Read every value below as a machine-learned estimate of what the stated method would give, not as a calculation or measurement. Some random noise has been added.

ML-predicted hybrid DFT (HSE06) puts the pairwise binding energy for the C_S substitutional defect with a single Ba atom replacing W as its nearest neighbour in monolayer WS$_{2}$ (remark: all defects neutral) at about 2.9 eV.
As for Cu_i–Mn_Cu in Cu2O (Pn-3m), the binding energy (positive if they attract) (between neutral defects) with ML-predicted hybrid DFT (HSE06) comes out at about 0.8 eV.
The ML-predicted hybrid DFT (HSE06) data give the binding energy (neutral pair from neutral constituents, positive means attraction) for the palladium–vacancy complex (PdMg–VMg) in MgO as 3.6 eV.
Property: E_bind for neutral pair from neutral constituents (energy released on pairing); system: the Hf–Cl complex (Hfᵢ–Cl_O) in hexagonal lanthana; ML-predicted hybrid DFT (HSE06) value: about 0.0 eV.
The binding energy of the complex (neutral pair from neutral constituents, energy cost of separating the pair) that ML-predicted hybrid DFT (HSE06) assigns to a Crᵢ-Auᵢ pair in cubic GaAs is 0.6 eV.
